Machine-learning estimates, not calculations

ML-r2SCAN+rVV10 predicts that Cmce Ga(111) on Cmcm DyCl3(010) (remark: this method failed a lab check: work of separation) has a work of separation of 0.37 J/m².
ML-r2SCAN+rVV10 gives Dy2O2Te(101) covered by WSi2(001) (remark: this method failed a lab check: work of separation) a work of separation of 1.43 J/m².